These calculated values have been blurred a little, so none is exact

Task: estimate the approximate HSE06 result for Si substituting for Hf paired with substitutional Sr on the Hf sublattice in polar orthorhombic HfO2 (remark: some electrons of Si_Hf–Sr_Hf(-4) may be the host's own).
Answer: location of ε(-2/-4) above the valence band edge 5.94 eV